# Learned estimates of DFT results

| Formula | Space group | System | Theory | Result |
|---|---|---|---|---|
| Nd₂Ir(001) surface | Pnma, No. 62 | - | ML-BEEF-vdW, on RPBE's structures | adsorption energy of H by BEEF-vdW -0.57 eV |
| SbNb₂S₄(0001) surface | R3̄m, No. 166 | - | ML-RPBE | adsorption energy of H by RPBE 0.12 eV |
| Li3MgS8 | R-3 | (10-14) surface | ML-BEEF-vdW, on RPBE's structures | adsorption energy of OH by BEEF-vdW 0.50 eV |
| La₃MnGaS₇(101̄0) surface | P6₃, No. 173 | - | ML-RPBE | adsorption energy of CH3 by RPBE 1.10 eV |
| MgZn3Al3 | P63/m | (11-22) surface | ML-RPBE | adsorption energy of S by RPBE -1.46 eV |
| LaNdRhIrO₆(0001) surface | R3, No. 146 | - | an ML model of the study of adsorption in HSE06 (starting from r2SCAN's structures) | adsorption energy of OH by HSE06 -0.21 eV |
| InTl₂O₄(100) surface | Fd3̄m, No. 227 | - | ML-RPBE | adsorption energy of N by RPBE 2.51 eV |
| Ni₂SnP(010) surface | Pbca, No. 61 | - | an ML model of the study of adsorption in HSE06+D4 (starting from r2SCAN's structures) | adsorption energy of Cl by HSE06+D4 -1.10 eV |
| ZnMoN₂(112̄0) surface | P6₃mc, No. 186 | - | ML-r²SCAN | adsorption energy of OH by r2SCAN -1.69 eV |
| NbRuPd(010) surface | Cmcm, No. 63 | - | ML-r²SCAN | adsorption energy of F by r2SCAN -0.57 eV |
| Mg₃SeS₂(010) surface | Cc, No. 9 | - | an ML model of the study of adsorption in HSE06+D4 (starting from r2SCAN's structures) | adsorption energy of CO by HSE06+D4 -0.51 eV |
| Ti₂TaMo₂(112̄0) surface | R3̄m, No. 166 | - | ML-r²SCAN | adsorption energy of OOH by r2SCAN 1.44 eV |
| β-Ag₂Se(111) surface | - | - | ML-RPBE | adsorption energy of H by RPBE 0.72 eV |
| K₂AgVS₄(001) surface | Fddd, No. 70 | - | ML-RPBE | adsorption energy of OOH by RPBE 4.35 eV |
| LuInAl2 | Cmcm | (010) surface | ML-RPBE | adsorption energy of O by RPBE -1.12 eV |
| PtB | R-3m | (01-12) surface | ML-RPBE | adsorption energy of OH by RPBE -0.82 eV |
| C₁₈H₂₁O₆P(311̄) surface | P1, No. 1 | - | ML-r²SCAN | adsorption energy of H by r2SCAN 0.44 eV |
| Ti₁₅Al₁₂Cu₃Ag₂Au₆(101̄1) surface | P3̄, No. 147 | - | ML-RPBE | adsorption energy of S by RPBE -2.74 eV |
| La₃Ir₂Ge₄(001) surface | C2/m, No. 12 | - | ML-RPBE | adsorption energy of H by RPBE -0.53 eV |
| Nb₆MoZn(112) surface | I4/mmm, No. 139 | - | ML-RPBE | adsorption energy of H by RPBE -0.87 eV |
| ZnGeN₂(320) surface | Pna2₁, No. 33 | - | an ML model of the study of adsorption in HSE06 (starting from r2SCAN's structures) | adsorption energy of S by HSE06 -0.31 eV |
| Ca₅Mg₃(001) surface | I4/mcm, No. 140 | - | an ML model of the study of adsorption in HSE06 (starting from r2SCAN+rVV10's structures) | adsorption energy of H by HSE06 -0.66 eV |
| Ir₂Pd₅(221̄) surface | C2/c, No. 15 | - | an ML model of the study of adsorption in HSE06+D4 (starting from r2SCAN+rVV10's structures) | adsorption energy of O by HSE06+D4 0.49 eV |
| YLi₆O₈(111) surface | Fm3̄m, No. 225 | - | ML-RPBE | adsorption energy of H by RPBE -1.88 eV |